Please note that all values here are machine-learned estimates of the indicated method's results, not actual calculations or measurements. Some random noise has been added.

We report the ML-predicted r²SCAN+rVV10 work of adhesion (energy per area to part the interface into relaxed surfaces, leaving the impurity where the energy is lower) for Mo(110) in contact with Sr-terminated SrHfO₃(010) (orthorhombic perovskite type) across an interface containing 12.0 atoms/nm² of S (remark: this method failed a lab check: a work of adhesion's change between two substrates) as 0.8 J m-2.
Here the relaxed interfacial work of separation for CuAu(101) on Zr-terminated ZrB₂(0001) (aluminium diboride type) with 1.0e15 Cl atoms per square centimetre between them (remark: not checked against measurements) is given by ML-predicted r²SCAN as 0.03 J m-2.
This section concerns La(111) on Hf-terminated HfB₂(0001) (aluminium diboride type) with Cr at a coverage of 0.67 ML between them (remark: not checked against measurements), whose relaxed work of separation (impurity left on the energetically preferred surface) in ML-predicted r²SCAN is about 2.5 J m-2.
For reference, the ML-predicted r²SCAN work of separation (relaxed, with the impurity staying on whichever surface gives the lower energy) for an interface holding 13.9 Ti atoms per square nanometre between Sb(0001) and ZnO(10-10) (wurtzite type) (remark: not checked against measurements) is 1.82 J m-2.
If ML-predicted r²SCAN+rVV10 is used for the Au(001)/Si-terminated CoSi(111) (FeSi type) stack with 9.0 B atoms per square nanometre between the layers (remark: this method has passed no lab check, and failed one on pairs that react), the resulting relaxed film-substrate work of separation is 2.27 J m-2.
The relaxed separation work for Ta(110) on C-terminated Ti₃AlC(111) (antiperovskite type) with 7.8e14 Cl atoms per square centimetre where the two meet (remark: this method has passed no lab check, and failed one on pairs that react), according to ML-predicted r²SCAN+rVV10, is 0.8 J m-2.
